{"compound": "monoclinic CsLaSe2", "space_group": "C2/c, monoclinic", "system": "(010)-oriented surface", "method": "ML-r²SCAN+rVV10", "ionization energy [eV]": 4.10}
{"compound": "tetragonal Li2BeGeS4", "space_group": "I-42m, tetragonal", "system": "(001)-oriented surface", "method": "ML-r2SCAN meta-GGA", "ionization energy [eV]": 4.74}
{"compound": "Na2MgGeS4", "space_group": "I-42m", "system": "(001) surface", "method": "ML-r2SCAN meta-GGA", "ionization energy [eV]": 4.74}
{"compound": "monoclinic Ca3Zn2Ge2N6", "space_group": "C2/m, monoclinic", "system": "(001)-oriented surface", "method": "ML-r2SCAN meta-GGA", "ionization energy [eV]": 3.91}
{"compound": "rhombohedral zinc metagermanate", "space_group": "R-3, rhombohedral", "system": "(0001)-oriented surface", "method": "ML-r²SCAN+rVV10", "ionization energy [eV]": 6.72}
{"compound": "monoclinic C8H10K2N2Zn", "space_group": "Cm, monoclinic", "system": "(001)-oriented surface", "method": "ML-r2SCAN meta-GGA", "ionization energy [eV]": 5.07}
{"compound": "hexagonal Be4AlHC2O", "space_group": "P63mc, hexagonal", "system": "(10-10)-oriented surface", "method": "ML-r2SCAN meta-GGA", "ionization energy [eV]": 4.15}
{"compound": "tetragonal MgS2", "space_group": "P-421m, tetragonal", "system": "(001)-oriented surface", "method": "ML-r2SCAN meta-GGA", "ionization energy [eV]": 6.20}
{"compound": "monoclinic K3In2BiO6", "space_group": "C2/m, monoclinic", "system": "(20-1)-oriented surface", "method": "ML-r2SCAN meta-GGA", "ionization energy [eV]": 3.39}
{"compound": "Te2O3F2", "space_group": "P-1", "system": "(001) surface", "method": "ML-r²SCAN+D4", "ionization energy [eV]": 7.54}
{"compound": "Co3VO6", "space_group": "Cmc21", "system": "(130) surface", "method": "ML-r²SCAN+U", "ionization energy [eV]": 6.34}
{"compound": "hexagonal Zn2ScGaO5", "space_group": "P63/mmc, hexagonal", "system": "(10-10)-oriented surface", "method": "ML-r2SCAN meta-GGA", "ionization energy [eV]": 6.04}
{"compound": "orthorhombic MgGa2Te3", "space_group": "Cmc21, orthorhombic", "system": "(100)-oriented surface", "method": "ML-r2SCAN meta-GGA", "ionization energy [eV]": 5.40}
{"compound": "monoclinic cesium lanthanum sulfate", "space_group": "P21/c, monoclinic", "system": "(010)-oriented surface", "method": "ML-r2SCAN meta-GGA", "ionization energy [eV]": 6.93}
{"compound": "trigonal Sn2Sc2Te5", "space_group": "P-3m1, trigonal", "system": "(0001)-oriented surface", "method": "ML-r2SCAN meta-GGA", "ionization energy [eV]": 5.17}
{"compound": "orthorhombic Hg2GeSe4", "space_group": "Fddd, orthorhombic", "system": "(101)-oriented surface", "method": "ML-r²SCAN+rVV10", "ionization energy [eV]": 5.74}